{"formula": "a-P0.8La0.2O2.3/AlGaAs2 interface", "xc": "ML-r2SCAN with hybrid band edges", "remark": "a learned potential made the glass; this method failed a lab check", "electron barrier [eV]": 3.25}
{"formula": "a-Al2Zn2O5/ML MoS2 interface", "xc": "ML-r2SCAN with hybrid band edges", "remark": "a learned potential made the glass; this method failed a lab check", "electron barrier [eV]": 1.52}
{"formula": "a-Sc0.8B0.2O1.5/AlGaAs2 interface", "xc": "ML-r2SCAN with hybrid band edges", "remark": "a learned potential made the glass; this method failed a lab check", "electron barrier [eV]": 1.49}
{"formula": "a-Ca0.7Hf0.3O1.3/4H-SiC interface", "xc": "ML-r2SCAN with hybrid band edges", "remark": "a learned potential made the glass; this method failed a lab check", "electron barrier [eV]": -0.18}
{"formula": "amorphous Hf2Nb2O9 on InGaAs2", "xc": "ML-r2SCAN with hybrid band edges", "remark": "a learned potential made the glass; this method failed a lab check", "electron barrier [eV]": 1.86}
{"formula": "a-Si0.9Ta0.1O1.25N0.53/InP interface", "xc": "ML-r2SCAN with hybrid band edges", "remark": "a learned potential made the glass; this method failed a lab check", "electron barrier [eV]": 3.16}
{"formula": "a-Y2Mg2O5/4H-SiC interface", "xc": "ML-r2SCAN with hybrid band edges", "remark": "a learned potential made the glass; this method failed a lab check", "electron barrier [eV]": -0.04}
{"formula": "amorphous Ta0.7Sr0.3O2.05 on 4H-SiC", "xc": "ML-r2SCAN with hybrid band edges", "remark": "a learned potential made the glass; this method failed a lab check", "electron barrier [eV]": 0.33}
{"formula": "amorphous Si0.6Nb0.4O2.2 on Ga2AsP", "xc": "ML-r2SCAN with hybrid band edges", "remark": "a learned potential made the glass; this method failed a lab check", "electron barrier [eV]": 0.90}
{"formula": "a-Al2Mg2O5/ML WS2 interface", "xc": "ML-r2SCAN with hybrid band edges", "remark": "a learned potential made the glass; this method failed a lab check", "electron barrier [eV]": 2.49}
{"formula": "a-Nd0.6Ga0.4O0.91N0.39/ML MoS2 interface", "xc": "ML-r2SCAN with hybrid band edges", "remark": "a learned potential made the glass; this method failed a lab check; 4f levels left out", "electron barrier [eV]": 2.35}
{"formula": "a-La2O3/SiGe interface", "xc": "ML-r2SCAN with hybrid band edges", "remark": "a learned potential made the glass; this method failed a lab check", "electron barrier [eV]": 2.15}
{"formula": "a-Y0.7Hf0.3O1.65/GaSb interface", "xc": "ML-r2SCAN with hybrid band edges", "remark": "a learned potential made the glass; this method failed a lab check", "electron barrier [eV]": 2.22}
{"formula": "a-Si0.8Y0.2O1.9/4H-SiC interface", "xc": "ML-r2SCAN with hybrid band edges", "remark": "a learned potential made the glass; this method failed a lab check", "electron barrier [eV]": 2.42}
{"formula": "a-Zr0.7Tm0.3O1.13N0.48/ML MoS2 interface", "xc": "ML-r2SCAN with hybrid band edges", "remark": "a learned potential made the glass; this method failed a lab check; 4f levels left out", "electron barrier [eV]": 2.01}
{"formula": "a-Si0.6Ho0.4O1.8/GaAs interface", "xc": "ML-r2SCAN with hybrid band edges", "remark": "a learned potential made the glass; this method failed a lab check; 4f levels left out", "electron barrier [eV]": 2.95}
{"formula": "a-Ge2Y2O7/3C-SiC interface", "xc": "ML-r2SCAN with hybrid band edges", "remark": "a learned potential made the glass; this method failed a lab check", "electron barrier [eV]": 1.73}
{"formula": "a-Si0.8Ta0.2O1.53N0.38/InP interface", "xc": "ML-r2SCAN with hybrid band edges, after melting in r2SCAN", "remark": "this method failed a lab check", "electron barrier [eV]": 2.90}
{"formula": "a-Tm0.6La0.4O0.91N0.39/GaN interface", "xc": "ML-r2SCAN with hybrid band edges", "remark": "a learned potential made the glass; this method failed a lab check; 4f levels left out", "electron barrier [eV]": 0.87}
{"formula": "amorphous Ti0.6Sc0.4O1.8 on monolayer MoTe2", "xc": "ML-r2SCAN with hybrid band edges", "remark": "a learned potential made the glass; this method failed a lab check", "electron barrier [eV]": 0.52}
{"formula": "a-Sr0.9Ge0.1O1.1/GaN interface", "xc": "ML-r2SCAN with hybrid band edges", "remark": "a learned potential made the glass; this method failed a lab check", "electron barrier [eV]": 1.17}
{"formula": "a-Ni2Ga2O5/GaN interface", "xc": "ML-r2SCAN with hybrid band edges", "remark": "a learned potential made the glass; this method failed a lab check", "electron barrier [eV]": 0.53}
{"formula": "a-BO1.29N0.14/Ge interface", "xc": "ML-r2SCAN with hybrid band edges", "remark": "a learned potential made the glass; this method failed a lab check", "electron barrier [eV]": 4.73}
{"formula": "amorphous Zn1O1.29Ti0.14 on 4H-SiC", "xc": "ML-r2SCAN with hybrid band edges", "remark": "a learned potential made the glass; this method failed a lab check", "electron barrier [eV]": -1.50}
{"formula": "a-Mg0.6Ta0.4O1.6/GaN interface", "xc": "ML-r2SCAN with hybrid band edges", "remark": "a learned potential made the glass; this method failed a lab check", "electron barrier [eV]": 1.69}
{"formula": "amorphous N2Si2O9 on monolayer WS2", "xc": "ML-r2SCAN with hybrid band edges", "remark": "a learned potential made the glass; this method failed a lab check", "electron barrier [eV]": 1.44}
{"formula": "a-Zr0.7Y0.3O1.85/GaN interface", "xc": "ML-r2SCAN with hybrid band edges", "remark": "a learned potential made the glass; this method failed a lab check", "electron barrier [eV]": 1.40}
{"formula": "a-Zn0.9Ta0.1O1.15/GaN interface", "xc": "ML-r2SCAN with hybrid band edges", "remark": "a learned potential made the glass; this method failed a lab check", "electron barrier [eV]": -0.27}
{"formula": "a-La0.9Sm0.1O1.5/GaN interface", "xc": "ML-r2SCAN with hybrid band edges", "remark": "a learned potential made the glass; this method failed a lab check; 4f levels left out", "electron barrier [eV]": 1.64}
{"formula": "a-Sc0.8Ba0.2O1.4/InAs interface", "xc": "ML-r2SCAN with hybrid band edges", "remark": "a learned potential made the glass; this method failed a lab check", "electron barrier [eV]": 3.37}
{"formula": "a-Al0.8Ga0.2S1.29As0.14/GaN interface", "xc": "ML-r2SCAN with hybrid band edges", "remark": "a learned potential made the glass; this method failed a lab check", "electron barrier [eV]": 1.70}
{"formula": "a-Ga2O3/SiGe interface", "xc": "ML-r2SCAN with hybrid band edges", "remark": "a learned potential made the glass; this method failed a lab check", "electron barrier [eV]": -0.33}